Estimates, from a fitted model

ML-estimated volume per atom [Å^3]:
tungsten(III) chloride = 23
Li16Mn6P7 = 15.3
Ag10 Cu1 H6 N1 O2 P6 = 15.1
Cs0.63Na0.37SnI3 = 43
Cl1 Cu1 O3 P1 = 15.0
Au3 La7 = 31
LiF0.15H2.85Se2O6 = 11.2
B5 Cu1 Dy1 O20 Sb4 = 11.5
H4 K1 Li1 O5 Se1 = 11.7
Ni0.54Zn0.46O = 9.5
Na2TiSi6O15 (Cc) = 12.6
Cu1 F6 N4 O5 = 13.3
Ba2 Nb6 O11 = 13.1
K4Li3Si2As5 = 25
Ag1 K2 O4 V1 = 17.2
B5 Ga3 H9 Zn1 = 11.3
K1.94Na0.06Sb3Ga2 = 32
Ag1 F9 Ga2 Ni7 Se6 = 15.6
monoclinic As2 Bi1 O17 Y7 (P2_1/c, no. 14) = 13.8
Fe1 S1 V1 = 12.7
Ga2Sb2H16C4S7N2 = 14.1
Co1 Cu1 O3 = 9.4
Hg1 Mn2 = 16.7
MgAg1.46Ge2.54 = 19.5